{"formula": "Ba3ScInS7", "sg": "Pm", "xc": "ML-r²SCAN and r²SCAN+rVV10", "electronic permittivity": 5.3}
{"formula": "V3Sn", "sg": "Pm-3n", "case": "(310) surface", "xc": "ML-r2SCAN", "work function [eV]": 4.2}
{"formula": "ErAuSn(100)/cubic perovskite barium zirconium sulfide (100)", "xc": "ML-r²SCAN+rVV10 with HSE06 band edges", "remark": "4f levels left out", "valence offset (film less substrate) [eV]": 2.0}
{"formula": "yttrium(0001)/divanadium carbide (110) interface", "xc": "ML-r²SCAN+rVV10", "remark": "this method failed a lab check", "work of separation [J/m²]": 3.3}
{"formula": "TcO3Br homobilayer", "xc": "ML-r²SCAN+rVV10", "remark": "this method failed a lab check", "work of separation [J/m²]": 0.23}
{"formula": "RbAs5", "sg": "#11", "xc": "ML-HSE06", "electronic permittivity": 7.7}
{"formula": "Hf(0001) on KBr(001) (rock salt structure)", "xc": "ML-r²SCAN+rVV10 with HSE06 band edges", "electron barrier [eV]": 1.4}
{"formula": "platinum(111) deposited on potassium tantalate (100)", "xc": "ML-r²SCAN+rVV10", "remark": "this method failed a lab check", "work of separation [J/m²]": 0.7}
{"formula": "melt-quenched amorphous Ti21.9Ba5.7Si4.3La3.9O64.1", "xc": "ML-r²SCAN+rVV10", "remark": "a learned potential made the glass", "Young's modulus [GPa]": 86}
{"formula": "TbO3H3", "sg": "#176", "xc": "ML-r2SCAN", "shear modulus [GPa]": 35}
{"formula": "a-SiO2/a-HfO2 (oxide layer: 75% Pb + 25% U)", "xc": "ML-r2SCAN", "remark": "a learned potential made the glass; this method failed a lab check; the HfO2 is largely crystalline", "threshold shift [V]": -0.63}
{"formula": "melt-quenched amorphous Ge29.9Y4.1O66", "xc": "ML-r²SCAN+rVV10", "remark": "a learned potential made the glass", "formation energy [eV/atom]": -1.9}
{"formula": "Hf", "sg": "#194", "case": "Si at infinite dilution", "xc": "ML-r2SCAN", "heat of solution from its element [eV]": -0.6}
{"formula": "Sc4NiPd3", "sg": "Pmmm", "xc": "ML-r2SCAN", "plasma frequency [eV]": 6.0}
{"formula": "Cr2MgO4", "sg": "#63", "case": "temp. 300 K", "xc": "ML-r2SCAN", "isotopically pure lattice thermal conductivity [W/(m K)]": 12}
{"formula": "AlTaRu2", "sg": "#225", "xc": "ML-r2SCAN", "bulk modulus [GPa]": 263}